Values estimated by a neural network for real and hypothetical materials

Crystal	Theory	Remark	Ideal work of separation with unrelaxed surfaces [J m-2]
crystalline Ni₃Ir/a-ZrO₂, with 2 O/nm² at the interface	ML-r2SCAN	a learned potential made the glass	2.01
crystalline W₃AlC₄/a-HfO₂, with 2 O/nm² at the interface	ML-r2SCAN	a learned potential made the glass	3.10
Pt3V on amorphous HfO2	ML-r2SCAN	a learned potential made the glass	2.11
PtNi/a-HfO₂	ML-r2SCAN	a learned potential made the glass	1.85